Estimates, from a fitted model

At room temperature, BiTeF has an ML-estimated formation enthalpy of -1.2 eV per atom.